Compound  Space group  Theory  Remark  Difference between the lowest direct and fundamental band gaps (E$_{dir}$ − E$_g$) in DD-r2SCANH [eV]
Ta2W3O14  R-3m  ML-DD-r2SCANH with spin-orbit coupling  -  0.01
GeLuO$_6$P  No. 11  ML-DD-r2SCANH with spin-orbit coupling  -  0.03
Ge$_2$O$_{15}$Pb$_3$S$_3$Se$_2$  No. 11  ML-DD-r2SCANH with spin-orbit coupling  -  0.05
Zn$_3$V$_2$O$_9$ (zinc vanadium oxide)  No. 11  ML-DD-r2SCANH with spin-orbit coupling  -  0.03
Mo3P4S3O28  R32  ML-DD-r2SCANH with spin-orbit coupling  -  0.01
Ca$_2$RhRuO$_6$ (calcium rhodium ruthenium oxide)  No. 14  ML-DD-r2SCANH with spin-orbit coupling  -  0.05
GaGeO$_{14}$SbTi$_3$Zn$_2$  No. 8  ML-DD-r2SCANH with spin-orbit coupling  -  0.07
Li$_2$SSe$_3$SiZn  No. 62  ML-DD-r2SCANH with spin-orbit coupling  -  0.01
Zn2FeCuSiMo2O12  C2/c  ML-DD-r2SCANH with spin-orbit coupling  -  0.04
CdIn$_4$P$_4$S  No. 44  ML-DD-r2SCANH with spin-orbit coupling  -  0.00
LiAl3SiAs2  P1  ML-DD-r2SCANH with spin-orbit coupling  -  0.27
YPO4  P21/c  ML-DD-r2SCANH with spin-orbit coupling  -  0.05
Co3Zn3Sc2ErO12  C2/m  ML-DD-r2SCANH with spin-orbit coupling  4f levels left out  0.02
Cs3SbSe4  R3c  ML-DD-r2SCANH with spin-orbit coupling  -  0.00
GeS$_3$  No. 11  ML-DD-r2SCANH  -  0.08
As$_3$Hg$_3$In$_3$Mo$_2$Se$_{15}$W$_4$  No. 10  ML-DD-r2SCANH with spin-orbit coupling  -  0.11
YHSiO3  P-62c  ML-DD-r2SCANH with spin-orbit coupling  -  0.08
Ag$_2$BeThSe$_4$ (silver beryllium thorium selenide)  No. 82  ML-DD-r2SCANH with spin-orbit coupling  -  0.12
CuO$_3$RbTe  No. 198  ML-DD-r2SCANH with spin-orbit coupling  -  0.02
Be$_4$Al$_6$O$_{13}$ (beryllium aluminum oxide)  No. 217  ML-DD-r2SCANH  -  0.01
FrReO$_4$ (francium rhenium oxide)  No. 141  ML-DD-r2SCANH with spin-orbit coupling  -  0.03
KBiCl$_4$ (potassium bismuth chloride)  No. 13  ML-DD-r2SCANH with spin-orbit coupling  -  0.05
CaPtMoO$_6$ (calcium platinum molybdenum oxide)  No. 149  ML-DD-r2SCANH with spin-orbit coupling  -  0.09
B$_4$MgO$_{12}$PoSm$_2$  No. 148  ML-DD-r2SCANH  4f levels left out  0.05